{"formula": "Cu(001) on Ti-ended Ti2AlC(0001) (211 MAX structure)", "xc": "ML-r²SCAN+rVV10", "remark": "this method failed a lab check", "work of interfacial separation per unit area [J/m²]": 4.32}
{"formula": "Ni(001)/tugarinovite-structured MoO₂(010) interface", "xc": "ML-r²SCAN+rVV10", "remark": "this method failed a lab check", "work of interfacial separation per unit area [J/m²]": 2.27}
{"formula": "Pd(111)/Si₃N₄(101̄0) (β-silicon nitride type) interface", "xc": "ML-r²SCAN+rVV10", "remark": "this method failed a lab check", "work of interfacial separation per unit area [J/m²]": 2.49}
{"formula": "CuZn(110) on Si-ended Ti3SiC2(0001) (312 MAX structure)", "xc": "ML-r²SCAN+rVV10", "remark": "this method failed a lab check", "work of interfacial separation per unit area [J/m²]": 2.86}